# Surrogate-model predictions for real and hypothetical materials (not first-principles results)

AgNi(SO4)F [C2/c] was studied in ML-r2SCAN+U, where its vibrational free energy (1000 K) equals -231 meV/atom. Ra₃ReSi₂H₂₁ [P6₃/mmc, No. 194] was studied in ML-DFT (r2SCAN), where its vibrational free energy (1000 K) equals -19 meV/atom. Mn₈Ge₃Te₆PdSe₂S₁₆ [C2/m, No. 12] was studied in ML-r2SCAN+rVV10, where its vibrational free energy (1000 K) equals -382 meV/atom. Within ML-r2SCAN+rVV10, SnBrCl [Pnma, No. 62] is found to have a vibrational free energy (1000 K) of -524 meV/atom. Within ML-r2SCAN+rVV10, Sr₆SeS₅ [C2/m, No. 12] is found to have a vibrational free energy (1000 K) of -407 meV/atom. Within ML-DFT (r2SCAN), Zn₂MnPd [I4/mmm, No. 139] is found to have a vibrational free energy (1000 K) of -419 meV/atom. Al₃IrO₆ [R3, No. 146] was studied in ML-r2SCAN+U, where its vibrational free energy (1000 K) equals -125 meV/atom. K₂Mn₃F₈ [C2/m, No. 12] was studied in ML-r2SCAN+U, where its vibrational free energy (1000 K) equals -335 meV/atom.